Ag₃Ga₂InSe₆ (silver gallium indium selenide) (I4̄, tetragonal)
functional: ML-HSE06
electronic contribution to the dielectric constant: 7.03